tetragonal Se4SnZn2 (I-4, No. 82), substitutional antimony impurity at the tin site (SbSn) by ML-r²SCAN+rVV10 with HSE06 band edges (remark: further charges may be stable) => (+/0) level relative to the valence band maximum 1.1 eV
triclinic CaNb2S4 (P1, No. 1), vacancy on the sulfur sublattice (VS) by ML-hybrid DFT (HSE06) (remark: further charges may be stable) => (+/0) level relative to the valence band maximum 0.3 eV
BaMoO4 (I41/a), interstitial Ba by ML-r²SCAN with HSE06 band edges (remark: further charges may be stable) => (+/0) level relative to the valence band maximum 4.6 eV
BaNbSbO6 (P-31c), W on Nb's site by ML-r²SCAN with HSE06 band edges (remark: further charges may be stable) => (+/0) level relative to the valence band maximum 3.3 eV
orthorhombic CdF6GaTl (Imma, No. 74), vacancy on the gallium sublattice (VGa) by ML-r²SCAN with HSE06 band edges (remark: further charges may be stable) => (+/0) level relative to the valence band maximum 1.3 eV
hexagonal ZnO (zinc(II) oxide) (P6_3mc, No. 186), substitutional nitrogen impurity at the oxygen site (NO) by ML-hybrid DFT (HSE06) (remark: further charges may be stable) => (+/0) level relative to the valence band maximum 0.4 eV
monoclinic Se2SrTe (Pm, No. 6), substitutional fluorine impurity at the selenium site (FSe) by ML-hybrid DFT (HSE06) (remark: further charges may be stable) => (+/0) level relative to the valence band maximum 0.8 eV
orthorhombic Ba3Bi6Se13Sr (Pnma, No. 62), antisite barium on the strontium sublattice (BaSr) by ML-r²SCAN with HSE06 band edges (remark: further charges may be stable) => (+/0) level relative to the valence band maximum 0.0 eV